Within ML-DFT-r2SCAN, La2O3 (Ia-3) is found to have a high-frequency relative permittivity of 4.0.
Within ML-DFT-HSE06, Bi2TeSe5 (P-3) is found to have a high-frequency relative permittivity of 16.
ZnHfN2 (I-42d) was studied in ML-DFT-HSE06, where its high-frequency relative permittivity equals 5.8.
FeY2S4 (Fd-3m) was studied in ML-r²SCAN+U and PBEsol+U, where its high-frequency relative permittivity equals 6.9.
Cu2FeSiO4 (P4/m) was studied in ML-DFT-HSE06, where its high-frequency relative permittivity equals 4.2.
NaSr4GeSe4 (P-4) was studied in ML-DFT-r2SCAN, where its r2SCAN electronic dielectric constant equals 5.6.
Within ML-r²SCANh, BaSrGeO4 (P-1) is found to have a high-frequency relative permittivity of 3.1.
CaP4S11 (Cm) was studied in ML-DFT-HSE06, where its high-frequency relative permittivity equals 4.3.
YInO3 (Pa-3) was studied in ML-r²SCAN and HSE06, where its high-frequency relative permittivity equals 3.8.
Within ML-DFT-HSE06, YSbF6 (R-3) is found to have a high-frequency relative permittivity of 2.3.
Sn2Co(OH)6 (R3) was studied in ML-r²SCAN+U and HSE06, where its high-frequency relative permittivity equals 3.3.
LaC12F23 (P-1) was studied in ML-DFT-r2SCAN, where its r2SCAN electronic dielectric constant equals 2.2.